Estimates for ideal, clean interfaces

When the Pt₂Si(112) (I4/mmm)/HfGeTe₄(010) (Cmc2₁) interface is calculated with surrogate r²SCAN+rVV10 (remark: this method failed a lab check: work of separation), the ideal work of separation (W_sep) is 0.85 J/m2. We ran surrogate r²SCAN+rVV10 on La(001) bonded to MgCO₃(101̄4) (remark: this method failed a lab check: a work of adhesion's change between two substrates) and found that its separation work is 0.61 J/m2. We ran surrogate r²SCAN+rVV10 on NiAl(110) bonded to Y₂SiO₅(001) (remark: this method failed a lab check: a work of adhesion's change between two substrates) and found that its separation work is 1.08 J/m2. We ran surrogate r²SCAN+rVV10 on the VTc(110) (Pm3̄m)/PbBrF(001) (P4/nmm) interface (remark: this method failed a lab check: work of separation) and found that its ideal work of separation (W_sep) is 0.99 J/m2.